# Properties predicted by machine learning for real and hypothetical materials (not calculations)

ML-hybrid DFT (HSE06) run on SrCa2P2 (space group #164), Te_P defect (remark: further charges may be stable) finished: (+/0) CTL below the CBM = 0.06 eV
ML-r²SCAN with HSE06 band edges run on CdNi2S3 (space group #43), S_Ni defect (remark: further charges may be stable) finished: (+/0) CTL below the CBM = 1.26 eV